Surrogate-model predictions

Formula; Method; Ideal work of separation [J m⁻²]
P42/mnm IrO2(100) on Cmcm SrSn(001); ML-predicted r2SCAN+rVV10; 2.46